Estimates only: a machine-learned model predicted what each named method would give, and no value below is a calculation or measurement. Some random noise has been added.

The value we adopt for the estimated hybrid DFT (HSE06) interstitial trapping energy of an extra Li atom between lattice sites held at a dopant-vacancy complex of composition C2V in Si (remark: all defects neutral) is 2.91 eV.
Result for an overlayer of TiN (001) on C49-type TiSi2 (001) with O at a coverage of 0.60 ML at the buried interface (remark: this method has passed no lab check, and failed one on pairs that react), estimated r2SCAN+rVV10 level, impurity-modified work of separation: 1.7 J/m².
Going by estimated r2SCAN+rVV10, the interfacial work of separation (both surfaces relaxed, impurity retained by the one that binds it more strongly) for Ag (001) on Nb2O5 (111) with 6.0e14 C atoms per square centimetre between them (remark: this method failed a lab check: a work of adhesion's change between two substrates) should be 0.6 J/m².
In the case of Ni (111) deposited over H at 0.40 monolayer coverage on tetragonal zirconia-type ZrO2 (001) (remark: not checked against measurements), the interfacial work of separation (both surfaces relaxed, impurity retained by the one that binds it more strongly) from estimated DFT (r2SCAN) is 0.38 J/m².
The separation energy per unit area (after relaxation, impurity kept on the side that minimizes the energy) obtained with estimated DFT (r2SCAN) for Ta (110) on Ti-terminated Ti5Si3 (0001) with N at a coverage of 0.67 ML trapped beneath the film (remark: not checked against measurements) is 2.8 J/m².
The E$_b$ (> 0 is attractive) for neutral defects that estimated hybrid DFT (HSE06) assigns to the Na-Zr pair (Na$_{\mathrm{i}}$–Zr$_{\mathrm{i}}$) in zinc-blende Si$_{0.5}$Ge$_{0.5}$ (an ordered alloy) is 1.0 eV.
The estimated r2SCAN+rVV10 functional places the work of separation for a film of Ir (111) on RuO2 (101) with 13.4 atoms/nm² of B at the interface (remark: this method has passed no lab check, and failed one on pairs that react) at 4.61 J/m².
The estimated DFT (r2SCAN) functional places the segregation energy (negative when the best interface site is more stable than a site inside the semiconductor) for the Au interstitial placed at the Sn-on-Si (110) interface (remark: an idealized interface) at about -2.9 eV.
In the case of vanadium at an interstitial site neighboring a substitutional Te impurity at the As site in AlAs, the binding energy (positive if they attract) (between neutral defects) from estimated hybrid DFT (HSE06) is 0.2 eV.
Evaluating the pairing energy (> 0 is attractive) for neutral pair from neutral constituents for interstitial Co next to interstitial Mo in cubic Y2O3 (Ia-3) with estimated hybrid DFT (HSE06) gives about 1.7 eV.
System: the Re (0001)/ZnO (10-10) interface after the addition of 12.9 atoms of N per square nanometre (remark: not checked against measurements); functional: estimated DFT (r2SCAN); relaxed film-substrate work of separation: 0.5 J/m².
Estimated trapping energy (energy released when the neutral cluster binds one more neutral interstitial) for the defect in Si made by adding the Ti interstitial to the vacancy-centred Bi3V cluster (estimated hybrid DFT (HSE06)): 1.1 eV.
The short answer is that the estimated r2SCAN+rVV10 relaxed work of adhesion for the CuAu (101)/Ta2Si (112) interface with 9.7 atoms of Cr per square nanometre (remark: this method has passed no lab check, and failed one on pairs that react) is about 3.80 J/m².
With estimated DFT (r2SCAN), the work of separation after relaxation for In (101) on baddeleyite-type ZrO2 (111) with F at 0.38 monolayer coverage trapped beneath the film (remark: not checked against measurements) is about 0.97 J/m².
Question: For interstitial S where YCu2 (relaxed from COD 2310298) meets SiGe (100) (remark: an idealized interface), what is the minimum segregation energy (interface minus semiconductor interior, at the most favourable site) in estimated DFT (r2SCAN)? Answer: -4.81 eV.
[estimated hybrid DFT (HSE06)] The binding energy of the complex (neutral pair from neutral constituents, positive if bound) for As on N's site next to interstitial Zn in wurtzite GaN (P63mc) is about 1.1 eV.
Estimated DFT (r2SCAN) | an interstitial F atom at the Si (100) face beneath a layer of Ti3Sb (relaxed from COD 1531827) (remark: an idealized interface) | segregation energy (negative when the best interface site is more stable than a site inside the semiconductor) | -2.0 eV
Our estimated DFT (r2SCAN) estimate of the solute segregation energy (energy with the dopant at its preferred interface site less that with it in the semiconductor) for Ag at an interstitial site at the interface of Ge (100) with an overlayer of Ni3Ge (remark: an idealized interface) is about -2.2 eV.
